Machine-learning estimates, not calculations

| Formula | Space group | Case | Theory | Result |
|---|---|---|---|---|
| BN | F-43m | germanium migration by the interstitial mechanism, zinc-blende, charge +4 | estimated r2SCAN | long-range migration barrier 3.51 eV |
| WS2 | - | interstitial Be in the +2 charge state, bulk 2H | ML-predicted HSE06 | migration energy 0.67 eV |
| CdTe | F-43m | Mn hopping via vacancies, zinc-blende, on Cd's site, paired with a vacancy of Cd, charge -1 | estimated r2SCAN | kinetic barrier to long-range diffusion 1.24 eV |
| LiTaO3 | R3c | Pt migration by the interstitial mechanism, rhombohedral, charge +1 | ML-estimated r2SCAN | long-range migration barrier 1.63 eV |
| SiC | P63mc | Hf migration by the interstitial mechanism, 4H, charge +2 | estimated r2SCAN | energy barrier for diffusion (excluding formation) 2.28 eV |
| GaAs | F-43m | Zr interstitial [0], zinc-blende | ML-predicted HSE06 | kinetic barrier to long-range diffusion 1.74 eV |
| quartz-type GeO2 | - | Te on the O site paired with a O vacancy [+2] | surrogate r2SCAN | kinetic barrier to long-range diffusion 3.12 eV |
| Y2O3 | Ia-3 | interstitial Na diffusion, bixbyite, charge +1 | ML-predicted HSE06 | migration enthalpy 1.39 eV |